ML estimates for materials that may not exist (not simulated directly)

According to ML-r²SCAN+rVV10 with HSE06 band edges, O on Br's site in ZrNBr [R-3m] (remark: further charges may be stable) has a transition level ε(+/0) measured down from the CBM of 2.22 eV. At the ML-r²SCAN+SOC level, monoclinic Ga2Na2Sb3 [P2_1/c, No. 14] shows a k-linear conduction-band spin-splitting coefficient of 0.0000 eV Å. According to ML-r2SCAN, the (112) surface of Ba3Ga2O6 [I4/mmm] has a predicted electronic band gap of the surface of 1.05 eV. According to ML-r2SCAN, monoclinic Mn9NiTiV9 [Pm, No. 6] has a daylight transmission at 10 nm thickness of 20.4 %. At the ML-r²SCAN shifted to the HSE06 gap level, orthorhombic La2MgSe5Zn [Cmc2_1, No. 36] shows a direct contribution to the absorption coefficient at 589 nm of 0.5 per μm. At the ML-r2SCAN level, tetragonal CrIn4Ir3Y2 [P-4m2, No. 115] shows a density of states at the Fermi level of 0.502 per eV per atom. At the ML-r2SCAN level, tetragonal B2Zr3 [P4/mbm, No. 127] shows a longitudinal elastic wave velocity (vl) of 6.62 km/s. At the ML-r2SCAN level, triclinic As4BaBi6O20 [P-1, No. 2] shows a bandgap (r2SCAN, SOC not included) of 3.92 eV.